crystal	space group	method	total IR intensity [km/mol]
Be$_3$FeO$_4$	#13	ML-r²SCAN+U and HSE06	6265